Approximate values from a learned model:

Calculations on the (10-1) face of MnFe4Pt3O16 (manganese iron platinum oxide) (No. 13) with ML-r2SCAN yield an E_ads(S) from r2SCAN of -0.3 eV. With ML-HSE06, we obtain for the (001) surface of K2Cu3P4O12F4 (P21/c) (from the bulk band edges) a VBM depth below vacuum of 8.2 eV.